Machine-learning estimates, not calculations

| crystal | method | remark | work of separation [J/m²] |
|---|---|---|---|
| Cu(111) bonded to berlinite-type GaPO$_{4}$(01$\bar{1}$2) | surrogate r2SCAN+rVV10 | this method failed a lab check: a work of adhesion's change between two substrates | 0.88 |
| monoclinic ZrTe$_{3}$(001) on top of cubic V$_{3}$Sb(110) | surrogate r2SCAN+rVV10 | - | 2.95 |
| C40 NbGe$_{2}$(0001) on top of cubic LiCl(100) | surrogate r2SCAN+rVV10 | this method failed a lab check: work of separation | 0.57 |
| fluorite-type NiSi$_{2}$(110) on top of monoclinic Ni$_{5}$Ge$_{3}$(100) | surrogate r2SCAN+rVV10 | - | 3.14 |
| Fd-3m LaMg2(100) on I4/mmm Ba3In2O6(001) | surrogate r2SCAN+rVV10 | this method failed a lab check: work of separation | 1.64 |
| cubic YSb(100) on top of delafossite PtCoO$_{2}$(11$\bar{2}$0) | surrogate r2SCAN+rVV10 | - | 2.37 |
| tetragonal WSi$_{2}$(101) on top of CsCl-type LiTl(100) | surrogate r2SCAN+rVV10 | - | 1.84 |
| Fm-3m AgCl(100) on I41/a BaWO4(001) | surrogate r2SCAN+rVV10 | - | 0.73 |
| cubic CsCl(110) on top of cation-ordered rock-salt Li$_{3}$NbO$_{4}$(110) | surrogate r2SCAN+rVV10 | - | 0.55 |
| hexagonal WN(10$\bar{1}$2) on top of rock-salt HoAs(100) | surrogate r2SCAN+rVV10 | - | 2.72 |
| tetragonal MoO$_{2}$(101) on top of orthorhombic Si$_{2}$N$_{2}$O(100) | surrogate r2SCAN+rVV10 | this method failed a lab check: work of separation | 3.48 |
| Fddd TiGe2(001) on Fm-3m SrS(100) | surrogate r2SCAN+rVV10 | this method failed a lab check: work of separation | 0.78 |
| NaTl-type LiGa(111) on top of hexagonal BaAg$_{5}$(0001) | surrogate r2SCAN+rVV10 | - | 1.34 |
| tetragonal SrNb$_{4}$O$_{6}$(001) on top of cubic TiC(100) | surrogate r2SCAN+rVV10 | - | 2.57 |
| cubic ScAl$_{3}$(110) on top of tetragonal BaZrN$_{2}$(001) | surrogate r2SCAN+rVV10 | this method failed a lab check: work of separation | 0.83 |
| cubic CoSi$_{2}$(111) on top of scheelite CaWO$_{4}$(112) | surrogate r2SCAN+rVV10 | this method failed a lab check: work of separation | 0.77 |
| L21 Co$_{2}$FeAl(111) on top of hexagonal Be(0001) | surrogate r2SCAN+rVV10 | - | 4.72 |
| L10 MnPt(110) on top of orthorhombic ZrGe$_{2}$(010) | surrogate r2SCAN+rVV10 | - | 3.84 |
| B2 VTc(110) on top of orthorhombic AlTaO$_{4}$(001) | surrogate r2SCAN+rVV10 | this method failed a lab check: work of separation | 1.82 |
| delafossite PtCoO$_{2}$(01$\bar{1}$2) on top of tetragonal NbAs(101) | surrogate r2SCAN+rVV10 | - | 2.66 |
| Ag(111) bonded to ZrO$_{2}$(110) (polar orthorhombic hafnia type) | surrogate r2SCAN+rVV10 | this method failed a lab check: a work of adhesion's change between two substrates | 0.92 |
| γ-AgI(110) on top of cubic Ca$_{3}$SnO(110) | surrogate r2SCAN+rVV10 | - | 1.48 |
| CsCl-type SmRh(110) on top of trigonal GaPO$_{4}$(0001) | surrogate r2SCAN+rVV10 | this method failed a lab check: work of separation | 2.82 |
| cubic NaF(100) on top of trigonal SnS$_{2}$(0001) | surrogate r2SCAN+rVV10 | - | 0.26 |